a-Sr₁₇.₉Si₁₄.₂Y₅Mg₄.₆O₅₈.₃ | ML-r²SCAN (remark: a learned potential made the glass) | predicted Eg including tail states 4.12 eV
a-Si₃₀.₆Y₇.₆O₄₀.₂N₂₁.₆ | ML-r²SCAN (remark: a learned potential made the glass) | predicted Eg including tail states 3.59 eV
a-Si₁₇.₉Sc₁₄.₆La₈.₁O₃₈.₆N₂₀.₈ | ML-HSE06 (remark: a learned potential made the glass) | predicted Eg including tail states 4.10 eV
amorphous arsenic-antimony-selenium (40 at.% As, 35 at.% Sb and 25 at.% Se) | ML-HSE06 (remark: a learned potential made the glass) | predicted bandgap energy with band tails omitted 1.46 eV
a-Al₁₉.₇Si₁₁Sc₇.₂O₆₂.₂ | ML-r²SCAN (remark: a learned potential made the glass) | predicted Eg including tail states 4.29 eV
a-La₂₃.₄Al₁₀.₅Si₅.₁O₆₁ | ML-r²SCAN (remark: a learned potential made the glass) | predicted Eg including tail states 4.17 eV
a-Al₂₃Ge₁₄.₁O₆₂.₈ | ML-HSE06 (remark: a learned potential made the glass) | predicted Eg including tail states 4.85 eV
a-Si₂₅Sc₅.₁Y₃.₃La₂.₉O₅₇.₄N₆.₄ | ML-HSE06 (remark: a learned potential made the glass) | predicted Eg including tail states 4.97 eV